# Values estimated by a neural network for real and hypothetical materials

GeMn2I6 (C2/m) | ML-DFT-HSE06 | predicted band gap 3.13 eV
Na$_4$Ga$_2$SnGe (Amm2) | ML-DFT-HSE06 | predicted band gap 0.14 eV
CsKIn$_2$Sb$_8$ (Pmn2$_1$) | ML-DFT-HSE06 | predicted band gap 0.84 eV
Si$_4$H$_{12}$O$_{10}$Sr (P$\bar{1}$) | ML-DFT-HSE06 | predicted band gap 6.45 eV
C$_{28}$H$_{30}$N$_4$NiO$_8$ (P$\bar{1}$) | ML-DFT-HSE06 | predicted band gap 3.57 eV
Gd8InAl7O24 (P-1) | ML-DFT-HSE06 | predicted band gap 6.44 eV
AgAlTe$_2$ (P$\bar{4}$m2) | ML-DFT-HSE06 | predicted band gap 1.47 eV
AuAl$_5$Te$_8$ (P$\bar{4}$2m) | ML-DFT-HSE06 | predicted band gap 1.49 eV